material=CuCo2S3Se, property=ML-estimated enthalpy of formation ΔH_f, value=-0.51 eV/atom
Right, the ML-estimated formation enthalpy of ZrCoO3 is -2.73 eV/atom.